{"compound": "interface of In0.3125Al0.3125Ga0.375As0.625Sb0.375 with aluminum antimonide on In0.25Al0.75As(001)", "method": "ML-HSE06 + SOC", "predicted first layer's gap [eV]": 0.97}
{"compound": "interface of InxAl1−xAs (x = 0.1875) with InxGa1−xAs (x = 0.125) on GaAs(001)", "method": "ML-HSE06 + SOC", "predicted first layer's gap [eV]": 1.83}